Estimated by a model fitted to DFT

With surrogate HSE06, we obtain for the complex formed by the Fe interstitial and the Na interstitial (Fe_i–Na_i) in silicon (remark: shallow levels aren't counted) a transition level above valence band (+2/+1) of 0.33 eV. Calculations on the complex formed by O-site I and the F interstitial (I_O–F_i) in monoclinic hafnium oxide with ML-HSE06 (remark: shallow levels aren't counted) yield a transition level above valence band (+6/+4) of 0.45 eV. With estimated HSE06, we obtain for Li on Al's site next to Mg on Al's site in α-Al2O3 in R-3c (remark: shallow levels aren't counted) a transition level above valence band (-2/-3) of 2.32 eV. With surrogate HSE06, we obtain for the complex formed by Zr-site Be and Zr-site In (Be_Zr–In_Zr) in monoclinic zirconia in P21/c, No. 14 (remark: shallow levels aren't counted) a transition level above valence band (-1/-3) of 1.83 eV. With surrogate HSE06, we obtain for the complex formed by C-site Re and a vacancy on the C sublattice (Re_C–V_C) in 4H-silicon carbide in P63mc, No. 186 (remark: shallow levels aren't counted) a transition level above valence band (+4/+3) of 0.29 eV. With estimated HSE06, we obtain for the complex formed by Al-site Fe and Al-site Zr (Fe_Al–Zr_Al) in aluminum nitride (remark: shallow levels aren't counted) a transition level above valence band (+1/0) of 2.61 eV. With estimated HSE06, we obtain for the complex formed by O-site C and In-site Sb (C_O–Sb_In) in c-indium oxide (remark: shallow levels aren't counted) a transition level above valence band (+1/0) of 2.33 eV.